Estimates from a network trained on simulations:

## Sr2Pd2Si in C2/c
ML-DFT (r2SCAN) results
ε_2 at 0.5 eV excluding the intraband (Drude) term: 40.3

## Y2In5Ga in Pbam
ML-DFT (r2SCAN) results
ε_2 at 0.5 eV excluding the intraband (Drude) term: 51

## GeSb3Te8Rh in Immm
ML-r2SCAN+rVV10 results
ε_2 at 0.5 eV excluding the intraband (Drude) term: 31.7

## SnB in R-3m
ML-DFT (r2SCAN) results
ε_2 at 0.5 eV excluding the intraband (Drude) term: 24.2

## La15Mg2Zn12Ga4 in P-1
ML-DFT (r2SCAN) results
ε_2 at 0.5 eV excluding the intraband (Drude) term: 72

## La3Hf8Ti4Mn2Ga in Cmmm
ML-DFT (r2SCAN) results
ε_2 at 0.5 eV excluding the intraband (Drude) term: 80

## BaMgPdCu in Amm2
ML-DFT (r2SCAN) results
ε_2 at 0.5 eV excluding the intraband (Drude) term: 60

## Zr2Ru3Fe in P4/mmm
ML-DFT (r2SCAN) results
ε_2 at 0.5 eV excluding the intraband (Drude) term: 30.3